Read every value below as a machine-learned estimate of what the stated method would give, not as a calculation or measurement. Some random noise has been added.

What does estimated DFT-HSE06 give for the binding energy (positive if they attract) (between neutral defects) of a vacancy of Si next to interstitial Ru in zinc-blende SiGe (F-43m, an ordered alloy)? 2.7 eV.
The total neutral-cluster binding energy obtained with estimated DFT-HSE06 for the InGa3V complex in diamond-cubic germanium (Fd-3m) is 2.9 eV.
For the vanadium interstitial paired with a substitutional silver atom in germanium (Ge), estimated DFT-HSE06 gives the binding energy of the complex for neutral pair from neutral constituents (energy released on pairing) as 2.0 eV.
This section concerns a substitutional Cd atom paired with an interstitial H atom in diamond cubic silicon, whose binding energy E_b (isolated defects minus complex) for neutral defects in estimated DFT-HSE06 is about 1.98 eV.
At the estimated DFT-HSE06 level, the binding energy E_b for neutral defects (> 0 is attractive) for the Nb_{Ge}–Sc_{Ge} complex in zinc blende Si0.5Ge0.5 (No. 216, atomically ordered alloy) is about 1.5 eV.
Result for the Fe interstitial bound to a vacancy with two Zn on neighbouring lattice sites in diamond-cubic Ge (Fd-3m) (remark: all defects neutral), estimated DFT-HSE06 level, interstitial-to-cluster binding energy: 1.75 eV.
As for the N_i defect held at the dopant-decorated vacancy BeV in Si (elemental silicon), the trapping energy (energy released when the neutral cluster binds one more neutral interstitial) with estimated DFT-HSE06 comes out at 4.4 eV.
What does estimated DFT-HSE06 give for the binding energy (positive if they attract) (between neutral defects) of Y incorporated on the Si sublattice paired with W incorporated on the Si sublattice in zinc blende Si0.5Ge0.5 (ordered alloy structure)? about 1.10 eV.
For a system consisting of B at a substitutional site complexed with F at a substitutional site in diamond-cubic Ge, the estimated DFT-HSE06 pairing energy (neutral pair from neutral constituents, isolated defects minus complex) is 0.3 eV.
Estimated DFT-HSE06 | a dopant-vacancy complex of composition Sn4V in diamond-cubic Ge (Fd3̄m) with the B interstitial attached (remark: all defects neutral) | interstitial trapping energy | 4.40 eV
In the estimated DFT-HSE06 description of an Ag substitutional next to a Bi substitutional in elemental silicon, the binding energy Eb for neutral pair from neutral constituents (positive = bound) is 1.7 eV.
The value we adopt for the estimated DFT-HSE06 binding energy (positive if they attract) (between neutral defects) of Hf on Ge's site next to P on Si's site in zinc-blende SiGe (F-43m, an ordered alloy) is 1.15 eV.
